Rough figures, taken from calculations and perturbed at random

4H-SiC, Sc substituting for Si and the C vacancy on neighbouring sites; approximate HSE06; binding energy (positive if they attract) (Fermi level at the valence band's top) 2.28 eV
HfO2 (Pca21), N in place of one O atom beside an Al_Hf substitution; approximate HSE06; binding energy (positive if they attract) (between neutral defects) 1.75 eV
alpha-Al2O3 (R-3c), Ga on Al's site next to a vacancy of O; approximate HSE06 (remark: some electrons of Ga_Al(-2) may be the host's own); binding energy (positive if they attract) (Ga_Al(-2) + v_O(0) → Ga_Al–v_O(-2)) 1.59 eV
monoclinic ZrO2 (P21/c), nearest-neighbour pair of La on the Zr sublattice and Ca at a site normally held by Zr; approximate HSE06 (remark: the host may rearrange around Ca_Zr–La_Zr(+2); the host may rearrange around Ca_Zr(0); the host may rearrange around La_Zr(+2)); defect-pair binding energy for Ca_Zr(0) + La_Zr(+2) → Ca_Zr–La_Zr(+2) 0.68 eV
hafnon, HfSiO4, Ti occupying one Hf site directly beside a vacancy left by a missing Hf atom; approximate HSE06; binding energy for Ti_Hf(0) + v_Hf(0) → Ti_Hf–v_Hf(0) 0.26 eV
alpha-quartz SiO2 (P3221), S_O-K_i pair; approximate HSE06 (remark: the host may rearrange around S_O–K_i(-1); the host may rearrange around K_i(-1)); binding energy (positive if they attract) (S_O(0) + K_i(-1) → S_O–K_i(-1)) 0.93 eV
wurtzite AlN, nearest-neighbour configuration of substitutional Mg on the Al site and Sc substituting for Al; approximate HSE06; E(0/-1) − E_VBM 1.27 eV
wurtzite GaN (P63mc), C substituting for Ga paired with C substituting for N; approximate HSE06 (remark: the host may rearrange around C_Ga–C_N(+4); C_Ga–C_N(+4) may not be converged; the host may rearrange around C_N(+3)); complex binding energy, C_Ga(+1) + C_N(+3) → C_Ga–C_N(+4) 2.97 eV
Hf0.5Zr0.5O2 in hafnia's polar orthorhombic form, with Hf and Zr in alternate (001) planes, Si on Hf's site next to Si on Hf's site; approximate HSE06; transition level below conduction band (+1/0) 4.02 eV
zinc-blende GaAs, substitutional S on the As sublattice paired with Si in place of one As atom; approximate HSE06; charge-conserving binding energy for S_As(+1) + Si_As(-1) → S_As–Si_As(0) 0.21 eV